Estimates, from a fitted model

Columns: ML-estimated high-frequency dielectric constant; ML-estimated Young's modulus [GPa]; ML-estimated formation enthalpy [eV/atom]; ML-estimated static dielectric constant
SeBr6 is 5.7 14 -0.15 6.9
Cs2Sb15Cl32 is 4.41 19 -0.9 17.9
Co2.9Ni0.1O4 is 6.8 200 -1.3 11.3
O0.95S0.05 is 2.53 13 0.03 4.01
Bi2Al2SrO7 is 3.69 90 -2.5 14.5
CaH2PbO3 is 3.73 47 -1.7 14.4
ZrPCl is 7.2 57 -1.7 17.2
C0.95Te0.05 is 5.8 160 0.15 6.1